## Pd3PtAl8 (P-31m)
ML-r2SCAN results
shear wave velocity: 2.6 km/s

## Ge12H12Dy2N2O16 (P-1)
ML-r²SCAN+rVV10 results
shear wave velocity: 2.0 km/s

## LiBe₆GaC₂N₈ (#60)
ML-r2SCAN results
shear wave velocity: 5.8 km/s

## AgNbS₂ (#194)
ML-r2SCAN results
shear wave velocity: 2.4 km/s

## Ga2GeO5 (P2/m)
ML-r2SCAN results
shear wave velocity: 3.8 km/s

## Al₂IrO₆ (#58)
ML-r2SCAN results
shear wave velocity: 4.0 km/s

## Sr₃PrY₂Sc₁₂Ni (#164)
ML-r2SCAN results
shear wave velocity: 2.4 km/s

## Cu2HfGeO6 (P4/mmm)
ML-r2SCAN results
shear wave velocity: 3.2 km/s

## Rh₅AuIn₄ (#123)
ML-r2SCAN results
shear wave velocity: 2.4 km/s

## ISi2O3(PO4)3 (P-1)
ML-r2SCAN results
shear wave velocity: 3.4 km/s

## ScIr4ZnGa2 (P4/mmm)
ML-r2SCAN results
shear wave velocity: 2.6 km/s

## SnFeCuAl₅ (#44)
ML-r2SCAN results
shear wave velocity: 3.4 km/s

## Ba₂Sc₄Si₄Ge₃Pd₁₁ (#115)
ML-r2SCAN results
shear wave velocity: 2.3 km/s

## CoRe₂Ge₃Rh (#164)
ML-r2SCAN results
shear wave velocity: 2.7 km/s

## Na2TiZrO5 (P4/nmm)
ML-r2SCAN results
shear wave velocity: 3.6 km/s

## ordered W₁.₅Mo₁.₅B₂ (#38)
ML-r2SCAN results
shear wave velocity: 3.9 km/s

## AcSc₃B₂₀O₃₆ (#14)
ML-r2SCAN results
shear wave velocity: 3.8 km/s

## Zr₈Al₃In₉GaRh₃ (#25)
ML-r2SCAN results
shear wave velocity: 2.8 km/s

## CaNiRhSbAs (P4/nmm)
ML-r2SCAN results
shear wave velocity: 2.2 km/s

## Sr₂TaFe₂As₃O₁₄ (#111)
ML-r²SCAN+U results
shear wave velocity: 2.8 km/s

## MnGaB₂ (#31)
ML-r2SCAN results
shear wave velocity: 4.4 km/s

## Sc₃Si₄B₂Ru₃ (#129)
ML-r2SCAN results
shear wave velocity: 4.2 km/s

## Sr5Os3O15Cl (P63cm)
ML-r2SCAN results
shear wave velocity: 2.2 km/s

## V₆WPd (#200)
ML-r2SCAN results
shear wave velocity: 3.0 km/s

## Sc₅PdGa₄ (#123)
ML-r2SCAN results
shear wave velocity: 2.6 km/s

## La₂FeIrGa (#129)
ML-r2SCAN results
shear wave velocity: 1.7 km/s

## La₂CuInSe₅ (#62)
ML-r²SCAN+rVV10 results
shear wave velocity: 2.2 km/s

## Ge₆MnS₂ (#162)
ML-r2SCAN results
shear wave velocity: 2.7 km/s

## Ag₂CuVTe₄ (#111)
ML-r²SCAN+rVV10 results
shear wave velocity: 1.4 km/s

## Cs8ZrW6O24 (C2/m)
ML-r2SCAN results
shear wave velocity: 1.3 km/s

## Cu₂Ge₄ZnAl₃ (#115)
ML-r2SCAN results
shear wave velocity: 2.4 km/s

## KSrPO₄ (#19)
ML-r2SCAN results
shear wave velocity: 3.2 km/s